Values estimated by a neural network for possibly hypothetical materials (not calculations).

At the ML-r2SCAN level, As12Hf4Sb4Y3Zr9 (P42mc) shows a universal anisotropy index of 0.63.
According to ML-r2SCAN, Pd4Si4Ti3 (Immm) has a universal anisotropy index of 0.189.
At the ML-r2SCAN level, BeAl2SiO6 (P-1) shows a universal anisotropy index of 0.30.
According to ML-r2SCAN, Cr3Mo2Si (R-3m) has a universal anisotropy index of 0.086.
At the ML-r2SCAN level, BMgSi (C2/m) shows a universal anisotropy index of 1.80.
According to ML-r2SCAN, CuGaIrNi (F-43m) has a universal anisotropy index of 4.1.
According to ML-r2SCAN, Rb13Sr2 (P-1) has a universal anisotropy index of 3.4.
According to ML-r2SCAN, Ni2In-type europium(II) hydride has a universal anisotropy index of 0.38.
According to ML-r2SCAN, CaIn2 (I41/amd) has a universal anisotropy index of 0.33.
At the ML-r2SCAN level, cadmium tellurite (Pmna) shows a universal anisotropy index of 0.76.
At the ML-r²SCAN+U level, Ce2CuAl2Si3O12(OH) (P21/m) shows a universal anisotropy index of 0.52.
According to ML-r2SCAN, Ba2O7Sn3Tm (Pmmm) has a universal anisotropy index of 0.75.
At the ML-r2SCAN level, Na4O16SnW4 (I41/a) shows a universal anisotropy index of 0.40.
At the ML-r2SCAN level, Ag2GeZr5 (I4/mcm) shows a universal anisotropy index of 0.86.
According to ML-r2SCAN, C2GeSbZr4 (P-6m2) has a universal anisotropy index of 0.46.
According to ML-r2SCAN, Ti2CoIn (Imm2) has a universal anisotropy index of 1.02.